Values estimated by a neural network for materials that may not exist (not first-principles results).

NaInHfTeSe6 in C2 / ML-r²SCAN+rVV10 / electron effective mass 0.49 m0
CaCr3O4 in Pm-3n / ML-r²SCAN+U / electron effective mass 1.30 m0
Na3MoO(SH)S3 in Pmn2_1 / ML-r²SCAN+rVV10 / electron effective mass 3.1 m0
Mg(BCl4)2 in I4_1/acd / ML-r2SCAN meta-GGA / electron effective mass 1.44 m0
KBiSnF6 in P-31c / ML-r2SCAN meta-GGA / electron effective mass 1.08 m0
AlCrO4F in P6_3/mmc / ML-r²SCAN+rVV10 / electron effective mass 4.7 m0
CuNi2(VO4)2 in P2_1/c / ML-r²SCAN+U / electron effective mass 14.1 m0
Hg2CdS3 in Cmc21 / ML-r²SCAN+rVV10 / electron effective mass 0.075 m0
RbCoBr3 in P6_3/mmc / ML-r²SCAN+U+rVV10 / electron effective mass 21.7 m0
Ra2MgWO6 in Fm-3m / ML-r2SCAN meta-GGA / electron effective mass 1.23 m0
C18H16N2O6 in P-1 / ML-r²SCAN+rVV10 / electron effective mass 5.3 m0
Ca7TaGe2N9 in P2_1/m / ML-r2SCAN meta-GGA / electron effective mass 0.55 m0
Sr3Nb2O8 in R-3m / ML-r2SCAN meta-GGA / electron effective mass 0.52 m0
C10H22PPt in P-1 / ML-r²SCAN+rVV10 / electron effective mass 3.8 m0
Cs2NaBiBr6 in Fm-3m / ML-r²SCAN+rVV10 / electron effective mass 0.54 m0
Sr2LaScO5 in C2/m / ML-r2SCAN meta-GGA / electron effective mass 0.93 m0
K2ZnTi4O10 in P212121 / ML-r2SCAN meta-GGA / electron effective mass 5.9 m0
Ca8SbP3I4 in R-3m / ML-r²SCAN+rVV10 / electron effective mass 0.49 m0
Ti2VCl6 in P-3m1 / ML-r²SCAN+U / electron effective mass 9.2 m0
RbNaGeF6 in Pnma / ML-r2SCAN meta-GGA / electron effective mass 0.66 m0
SmSF in P4/nmm / ML-r²SCAN+U / electron effective mass 0.39 m0
Ra6Sr18Se4S15O5 in C2/m / ML-r2SCAN meta-GGA / electron effective mass 0.56 m0
Ba15Si3Ge8P24 in Pnma / ML-r²SCAN+rVV10 / electron effective mass 0.91 m0
Li4TiF7 in Imm2 / ML-r²SCAN+U / electron effective mass 24.4 m0